formula  space group  functional  vibrational free energy (200 K) [meV/atom]
PtTi$_{6}$Ga$_{2}$O$_{8}$  Cmmm  ML-DFT-r2SCAN  50
BaSnP$_{2}$S$_{8}$  P-3  ML-r²SCAN+rVV10  23
Na4CuO3  Cc  ML-DFT-r2SCAN  34
CaHo2S4  Pnma  ML-DFT-r2SCAN  13